Estimated by a model fitted to DFT

crystal  functional  remark  work of separation [J/m²]
P63/mcm Zr5Al3C(10-10) on Pm-3m NdHg(100)  estimated r2SCAN+rVV10  -  2.6
trigonal Ac2O3(0001) covered by rhombohedral InSe(0001)  estimated r2SCAN+rVV10  -  0.8
Fm-3m CoSi2(110) on I4/mcm Nb5Ge3(101)  estimated r2SCAN+rVV10  -  3.8
tetragonal In(001) covered by hexagonal Ti2GaN(0001)  estimated r2SCAN+rVV10  -  3.1
I4/mmm NbGa3(001) on P-6m2 TaN(11-20)  estimated r2SCAN+rVV10  -  3.4
monoclinic GdTaO4(11-1) covered by TiSi2(001) [Cmcm]  estimated r2SCAN+rVV10  this method failed a lab check: work of separation  1
Immm Nb3B4(001) on P4/mmm CuAu(001)  estimated r2SCAN+rVV10  -  4.1
hexagonal Tl(0001) covered by hexagonal Pr(0001)  estimated r2SCAN+rVV10  -  1.7
Fm-3m Rh2P(110) on Pnma SrIn2O4(001)  estimated r2SCAN+rVV10  this method failed a lab check: work of separation  1.4
rhombohedral Bi2Te2S(0001) covered by cubic LaNi2(100)  estimated r2SCAN+rVV10  this method failed a lab check: work of separation  1.7
P63/mmc Er(0001) on F-43m AlP(110)  estimated r2SCAN+rVV10  this method failed a lab check: work of separation  2.4
Pm-3m ScPt(110) on C2/m Sc2Si2O7(010)  estimated r2SCAN+rVV10  this method failed a lab check: work of separation  1.6
Sc(0001)/Ta-terminated TaN(10−11) (tungsten carbide type) interface  estimated r2SCAN+rVV10  this method has passed no lab check, and failed one on pairs that react  3.7
orthorhombic HfSi2(021) covered by cubic Al(100)  estimated r2SCAN+rVV10  -  1.9
P4/mmm NbRu(110) on R-3m Ti5Al2C3(0001)  estimated r2SCAN+rVV10  -  4.9
orthorhombic Bi2S3(100) covered by hexagonal MoTe2(0001)  estimated r2SCAN+rVV10  -  0.2
Fm-3m Co2MnSi(110) on P-4m2 Si3Ge(112) [diamond structure (110)]  estimated r2SCAN+rVV10  this method failed a lab check: work of separation  3.3
tetragonal Bi2O2Se(101) covered by tetragonal IrO2(110)  estimated r2SCAN+rVV10  this method failed a lab check: work of separation  1.4
cubic Ti3AlN(110) covered by orthorhombic YSi(111)  estimated r2SCAN+rVV10  -  2.8
cubic InSb(110) covered by TiSi2(001) [Cmcm]  estimated r2SCAN+rVV10  this method failed a lab check: work of separation  1.1
tetragonal SnO2(100) covered by orthorhombic Ir2Si(001)  estimated r2SCAN+rVV10  this method failed a lab check: work of separation  1.8
cubic Pd3Sn(100) covered by cubic Pd(100)  estimated r2SCAN+rVV10  -  4.1
rhombohedral Ba3V2O8(01-12) covered by tetragonal Zr5Te4(110)  estimated r2SCAN+rVV10  this method failed a lab check: work of separation  1
tetragonal CuGaSe2(101) covered by hexagonal CdSe(11-20)  estimated r2SCAN+rVV10  -  0.4